Surrogate-model predictions

compound & space group & case & theory & result \\
\hline
rutile TiO2 & - & Lu_Ti-Sr_Ti complex & estimated HSE06 & charge-neutral pair binding energy 0.3 eV \\
4H-SiC & - & interstitial C with Ti occupying one Si site as its nearest neighbour & estimated HSE06 & binding energy (positive if they attract) (Ti_Si(0) + C_i(0) → Ti_Si–C_i(0)) 1.17 eV \\
zinc-blende GaAs & - & Sn on Ga's site next to Ti on Ga's site & ML-HSE06 & equilibrium binding energy at mid-gap 0.01 eV \\
Si2N2O & Cmc21 & diffusing Zr interstitials [0], orthorhombic & estimated r2SCAN & migration barrier 0.93 eV \\